Neural-network predictions for materials that may not exist (not first-principles results):

rhombohedral As$_{3}$CsHf$_{2}$O$_{12}$ (space group R$\bar{3}$c, No. 167)
functional: ML-r²SCAN
remark: without LO-TO splitting
highest-frequency Γ mode without LO–TO splitting: 1018 cm⁻¹

cubic Cd$_{12}$GeS$_{16}$Zn$_{3}$ (space group I$\bar{4}$3m, No. 217), germanium vacancy defect, at the chemical potential limit most favorable to the defect
functional: ML-r²SCAN with HSE06 band edges
remark: further charges may be stable
energy of defect formation with the Fermi level at the gap centre: 0.97 eV

glassy Al$_{2}$O$_{3}$/ZrO$_{2}$-doped TiO$_{2}$ (8.1 mol% Al$_{2}$O$_{3}$ and 5.4 mol% ZrO$_{2}$)
functional: ML-r²SCAN+rVV10
remark: a learned potential made the glass
volumetric mass density: 3.93 g/cc

PtAg2 (space group Cmcm), (112) surface
functional: ML-r²SCAN+rVV10
workfunction: 4.89 eV

La3Ir8In (space group R3m), In and Ir on each other's sites, charge: 0
functional: ML-r²SCAN
formation energy of a pair of neighbouring anti-site defects: 0.80 eV

triclinic Al$_{4}$Be$_{2}$Bi$_{2}$Mo$_{2}$O$_{17}$ (space group P$\bar{1}$, No. 2)
functional: ML-r²SCAN
ε(0): 17.7

InBO$_{3}$ (10$\bar{1}$1) on a GaP (110) substrate
functional: ML-r²SCAN+rVV10 with HSE06 band edges
valence band offset of the film with respect to the substrate: -2.86 eV

MoC (10$\bar{1}$0) grown on tetragonal MoO$_{2}$ (100)
functional: ML-r²SCAN+rVV10
remark: this method failed a lab check
interfacial work of separation: 2.14 J m-2

GaAs/Cd0.5625Mg0.4375S on Zn0.75Cd0.25Se(001)
functional: ML-HSE06 with spin–orbit coupling
remark: this method failed a lab check
valence band offset of the first layer with respect to the second layer: 1.89 eV

NaGaCuPBa4 (space group P32)
functional: ML-HSE
estimated band gap: 0.07 eV

monoclinic O$_{6}$Si$_{2}$SrW (space group C2/c, No. 15)
functional: ML-r²SCAN+U
average electron effective mass: 0.91 m₀

β-Ga$_{1.5}$In$_{0.5}$O$_{3}$–β-Ga$_{1.5}$Al$_{0.5}$O$_{3}$ heterointerface grown on β-Ga$_{2}$O$_{3}$(010)
functional: an ML model of a dielectric-dependent hybrid with spin–orbit coupling
remark: this method failed a lab check
valence band offset of the first layer with respect to the second layer: -0.02 eV

InTeCl (space group P3m1)
functional: ML-r²SCAN+rVV10
estimated band gap: 1.92 eV

tetragonal CoHfNi$_{4}$Si$_{4}$Y$_{4}$ (space group I$\bar{4}$m2, No. 119)
functional: ML-r²SCAN
heat of formation: -0.76 eV atom⁻¹

orthorhombic RbBePO$_{4}$ (rubidium beryllium phosphate) (space group Pna2$_{1}$, No. 33)
functional: ML-r²SCAN
remark: without LO-TO splitting
highest-frequency Γ mode without LO–TO splitting: 1199 cm⁻¹

TbSF (space group P4/nmm), V on Tb's site
functional: ML-HSE
remark: further charges may be stable; 4f levels left out
(0/1+) charge transition level above the VBM: 0.17 eV